Estimates, from a fitted model

For each compound: ML-estimated lattice constant [angstroms]; ML-estimated bulk modulus [GPa]
P6/m CaHN, 5.663, 53
Fd-3m Mg0.3615Fe2.0485Ga0.36O4, 8.72, 190
P6/mmm Ge2Y, 4.252, 78
P-43m Al4SbN3, 4.786, 140
R-3m HNSr2, 5.278, 48
I-42m Ni4Sb4Ti2Zr, 6.38, 110
Pm-3n Gd3Pt4Sn13, 7.80, 90
Fd-3m SmEu2, 6.94, 15